Estimates for ideal, clean interfaces

When Pm-3m SrZrO3(100) on P63/mmc SrCuAs(10-10) is calculated with ML-estimated r²SCAN+rVV10, the work of separation is 1 J/m².
When the hexagonal Ru(0001)/cubic TmAu(100) interface is calculated with ML-estimated r²SCAN+rVV10, the work of separation is 3.9 J/m².
We ran ML-estimated r²SCAN+rVV10 on the hexagonal Ta3AlC2(0001)/cubic Cu3TaS4(110) interface (remark: this method failed a lab check: work of separation) and found that its work of separation is 2 J/m².
When the tetragonal In(001)/orthorhombic WP2(111) interface is calculated with ML-estimated r²SCAN+rVV10, the work of separation is 1.7 J/m².